{"compound": "Ba3In/amorphous alumina gate stack", "method": "ML-r2SCAN", "remark": "a learned potential made the glass; this method failed a lab check", "effective work function [eV]": 3.23}